Compound & Space group & Method & Result \\
\hline
Dy₅Pd₂In₄ & Pbam, orthorhombic & ML-r2SCAN & 13 component of the elastic stiffness tensor in Voigt notation 57 GPa \\
HfZrPt & P4/mmm & ML-r2SCAN & ε2^inter(5 eV) 12 \\
hexagonal MoS₂(0001) on PtSn(101̄0) & - & ML-r2SCAN+rVV10 & minimum distance across the interface d_min 2.7 Å \\
In₃Sb₁₁ & Cm, monoclinic & ML-r2SCAN & ratio of bulk to shear moduli (K/G) 1.9 \\
NdRe₄Si₂ & P4̄2m, tetragonal & ML-r2SCAN & spectral reflectance R(λ) at 650 nm 48 % \\
Li₂Nb₃O₆H & P6̄m2, hexagonal & ML-r2SCAN + spin-orbit coupling & CB spin splitting 0 meV \\
Mn₂Fe₅B₄ & Fmmm, orthorhombic & ML-r2SCAN & ε2^inter(0.5 eV) 63 \\
YPd4P2 & P42/mnm & ML-r2SCAN & V/N 16 A^3/atom \\